ordered LiSn0.5Si0.5Te2 [I-42m], lithium interstitial (Li_i) by ML-r2SCAN+rVV10 with HSE06 band edges (remark: further charges may be stable) → (1+/0) donor level above the valence band 1.19 eV
CaGa2S4 [Fddd], substitutional gadolinium impurity at the calcium site (GdCa) by ML-r2SCAN with HSE06 band edges (remark: further charges may be stable; 4f levels left out) → (1+/0) donor level above the valence band 3.40 eV
PtP2O6 [Pmna], substitutional chlorine impurity at the oxygen site (ClO) by ML-r2SCAN with HSE06 band edges (remark: further charges may be stable) → (1+/0) donor level above the valence band 2.25 eV
ordered In0.5Ga0.5P [R3m], substitutional oxygen impurity at the phosphorus site (OP) by ML-r2SCAN with HSE06 band edges (remark: further charges may be stable) → (1+/0) donor level above the valence band 1.18 eV
Li4SrP2 [R-3m], Te on P's site by ML-r2SCAN with HSE06 band edges (remark: further charges may be stable) → (1+/0) donor level above the valence band 1.66 eV
DyLuZnS2O2 [C2/c], substitutional nickel impurity at the zinc site (NiZn) by ML-HSE06 hybrid DFT (remark: further charges may be stable; 4f levels left out) → (1+/0) donor level above the valence band 0.32 eV
Y6TeO12 [R-3], substitutional chlorine impurity at the oxygen site (ClO) by ML-HSE06 hybrid DFT (remark: further charges may be stable) → (1+/0) donor level above the valence band 3.49 eV
ordered Zr0.5Ti0.5O2 [P2/c], substitutional chlorine impurity at the oxygen site (ClO) by ML-HSE06 hybrid DFT (remark: further charges may be stable) → (1+/0) donor level above the valence band 4.00 eV
BaMgSn2Se6 [P-62m], Sr on Sn's site by ML-r2SCAN+rVV10 with HSE06 band edges (remark: further charges may be stable) → (1+/0) donor level above the valence band 0.41 eV
In2Se2S [I4_1md], substitutional fluorine impurity at the sulfur site (FS) by ML-DD-RSH-CAM (remark: further charges may be stable) → (1+/0) donor level above the valence band 2.31 eV
Ag2AsO3F [C2/c], substitutional chlorine impurity at the oxygen site (ClO) by ML-HSE06 hybrid DFT (remark: further charges may be stable) → (1+/0) donor level above the valence band 1.25 eV
SrWS4 [P2/c], interstitial H by ML-DD-RSH-CAM (remark: further charges may be stable) → (1+/0) donor level above the valence band 1.74 eV
K2UO4 [I4/mmm], substitutional chlorine impurity at the oxygen site (ClO) by ML-HSE06 hybrid DFT (remark: further charges may be stable) → (1+/0) donor level above the valence band 2.17 eV
bixbyite-type Bi2O3, bismuth monovacancy (VBi) by ML-HSE06 hybrid DFT (remark: further charges may be stable) → (1+/0) donor level above the valence band 0.82 eV
Mg3WN4 [Pmn2_1], substitutional cobalt impurity at the magnesium site (CoMg) by ML-HSE06 hybrid DFT (remark: further charges may be stable) → (1+/0) donor level above the valence band 1.00 eV
Ga2TeS2 [I41md], F on Te's site by ML-r2SCAN+rVV10 with HSE06 band edges (remark: further charges may be stable) → (1+/0) donor level above the valence band 1.34 eV
CaSiO3 [P-1], substitutional nitrogen impurity at the oxygen site (NO) by ML-r2SCAN with HSE06 band edges (remark: further charges may be stable) → (1+/0) donor level above the valence band 1.29 eV
ZnAl2O4 [Fd-3m], substitutional fluorine impurity at the oxygen site (FO) by ML-HSE06 hybrid DFT (remark: further charges may be stable) → (1+/0) donor level above the valence band 5.84 eV
BaSm2PtO5 [P4/mbm], substitutional vanadium impurity at the platinum site by ML-HSE06 hybrid DFT (remark: further charges may be stable; 4f levels left out) → (1+/0) donor level above the valence band 2.18 eV
Lu2Ti4O11 [C2/c], substitutional niobium impurity at the titanium site (NbTi) by ML-r2SCAN with HSE06 band edges (remark: further charges may be stable) → (1+/0) donor level above the valence band 4.07 eV
Na2LiAlPH7 [C2/m], H vacancy by ML-HSE06 hybrid DFT (remark: further charges may be stable) → (1+/0) donor level above the valence band 1.89 eV
ScNbO4 [Pnc2], substitutional vanadium impurity at the scandium site by ML-HSE06 hybrid DFT (remark: further charges may be stable) → (1+/0) donor level above the valence band 2.73 eV
SrSnO3 [Pnma], substitutional nitrogen impurity at the oxygen site (NO) by ML-r2SCAN with HSE06 band edges (remark: further charges may be stable) → (1+/0) donor level above the valence band 1.39 eV
Cd4BeS5 [R3m], antisite sulfur on the beryllium sublattice (SBe) by ML-HSE06 hybrid DFT (remark: further charges may be stable) → (1+/0) donor level above the valence band 0.62 eV
Sr2GaAlTe5 [Cmc2_1], antisite aluminum on the gallium sublattice (AlGa) by ML-r2SCAN+rVV10 with HSE06 band edges (remark: further charges may be stable) → (1+/0) donor level above the valence band 0.01 eV
rock-salt MgPo, polonium interstitial (Po_i) by ML-r2SCAN with HSE06 band edges (remark: further charges may be stable) → (1+/0) donor level above the valence band 0.39 eV
Pr5Si2O8(SeO3)3F [P-1], interstitial hydrogen (H_i) by ML-r2SCAN with HSE06 band edges (remark: further charges may be stable; 4f levels left out) → (1+/0) donor level above the valence band 3.27 eV
Sb2S3 [C2/m], antimony interstitial (Sb_i) by ML-r2SCAN with HSE06 band edges (remark: further charges may be stable) → (1+/0) donor level above the valence band 1.49 eV
ordered ZnSnAs0.5P1.5 [C2], substitutional gadolinium impurity at the tin site (GdSn) by ML-HSE06 hybrid DFT (remark: further charges may be stable; 4f levels left out) → (1+/0) donor level above the valence band 0.01 eV
TmMg2BSbN5 [Pm], substitutional lithium impurity at the magnesium site (LiMg) by ML-HSE06 hybrid DFT (remark: further charges may be stable; 4f levels left out) → (1+/0) donor level above the valence band 0.21 eV
WS2 [P6_3/mmc], substitutional chlorine impurity at the sulfur site (ClS) by ML-HSE06 hybrid DFT (remark: further charges may be stable) → (1+/0) donor level above the valence band 1.12 eV
NiCdSe2 [P-4m2], antisite selenium on the cadmium sublattice (SeCd) by ML-r2SCAN+rVV10 with HSE06 band edges (remark: further charges may be stable) → (1+/0) donor level above the valence band 0.40 eV